Machine-learning estimates for real and hypothetical materials.

ML-DFT (r2SCAN) run on AlGa4Ni3Bi7Pd21 (F-43m) finished: interband contribution to ε_2 at 0.75 eV = 63
ML-DFT (r2SCAN) run on cubic IrAu7 (Fm-3m) finished: interband contribution to ε_2 at 0.75 eV = 74
ML-DFT (r2SCAN) run on tetragonal Mn4CuPo2Te18 (I4/mmm) finished: interband contribution to ε_2 at 0.75 eV = 52
ML-DFT (r2SCAN) run on Sr2Ir4GaSb3 (P-4m2) finished: interband contribution to ε_2 at 0.75 eV = 42.7
ML-DFT (r2SCAN) run on ScPdTeO6 (P-31c) finished: interband contribution to ε_2 at 0.75 eV = 3.20
ML-DFT (r2SCAN) run on orthorhombic NiPdPt (Cmcm) finished: interband contribution to ε_2 at 0.75 eV = 73
ML-DFT (r2SCAN) run on tetragonal MnPd2Cd (I4/mmm) finished: interband contribution to ε_2 at 0.75 eV = 32.9
ML-DFT (r2SCAN) run on orthorhombic Co3Pd (Pmmn) finished: interband contribution to ε_2 at 0.75 eV = 39.4
ML-DFT (r2SCAN) run on tetragonal Ti2Rh3Cd (P4/mmm) finished: interband contribution to ε_2 at 0.75 eV = 40.6
ML-r²SCAN+rVV10 run on triclinic Cs2La16Mn3Te11Mo3 (P1) finished: interband contribution to ε_2 at 0.75 eV = 17.4
ML-DFT (r2SCAN) run on Zn3Ga11 (Immm) finished: interband contribution to ε_2 at 0.75 eV = 132
ML-DFT (r2SCAN) run on trigonal F7IrAu2 (P3m1) finished: interband contribution to ε_2 at 0.75 eV = 3.73